{"formula": "Hg0.125Mg0.875S0.75Te0.25/GaAs0.1875Sb0.8125 interface (substrate: In0.1875Al0.1875Ga0.625As(110))", "xc": "ML-HSE06 with spin–orbit coupling", "remark": "this method failed a lab check", "CBO (GaAs0.1875Sb0.8125 − Hg0.125Mg0.875S0.75Te0.25) [eV]": 0.01}